compound	symmetry	case	method	remark	result
LaZn/β-Ga2O3(100)	-	-	ML-DFT-r2SCAN	-	energy per unit interface area -4.07 J/m^2
crystalline Ta3Ni/a-SiO2	-	-	ML-DFT-r2SCAN	a learned potential made the glass	unrelaxed work of separation 2.48 J/m^2
O3W	P21/c	aluminum in an interstitial position (Al_i)	an ML model of the study of a defect (r²SCAN, against HSE06's band edges)	further charges may be stable	ΔEf of the defect at midgap under optimal growth conditions for its formation -2.45 eV
(11-22) Be3EuO4 surface	P-62c	-	ML-r²SCAN+U	-	γ_surf 1.21 J/m^2